Estimated by a model fitted to DFT

With ML-r²SCAN+rVV10, we obtain for bcc Li(110) on top of tetragonal TiH2(112) a work of separation of 1.42 J/m².
Calculations on hexagonal Ru(10-11) on top of orthorhombic IrSi(101) with ML-r²SCAN+rVV10 yield a work of separation of 4.85 J/m².
Calculations on C15 LuIr2(111) on top of rhombohedral KNdTe2(0001) with ML-r²SCAN+rVV10 (remark: this method failed a lab check: work of separation) yield a work of separation of 0.76 J/m².
Calculations on tetragonal AgAuF4(100) on top of β-NaN3(01-12) with ML-r²SCAN+rVV10 yield a work of separation of 0.57 J/m².
Calculations on pyrite-type CuS2(100) on top of tetragonal SnO(001) with ML-r²SCAN+rVV10 (remark: this method failed a lab check: work of separation) yield a work of separation of 0.42 J/m².
With ML-r²SCAN+rVV10, we obtain for Mg(0001) on top of B-type pentoxide-structured Ta2O5(100) (remark: this method failed a lab check: a work of adhesion's change between two substrates) a work of separation of 0.88 J/m².
With ML-r²SCAN+rVV10, we obtain for rock-salt ThSe(100) on top of sodalite-type Ca4Al6O13(100) (remark: this method failed a lab check: work of separation) a work of separation of 1.33 J/m².
Calculations on Fm-3m PtSn2(111) on Fm-3m ScSe(100) with ML-r²SCAN+rVV10 yield a work of separation of 1.17 J/m².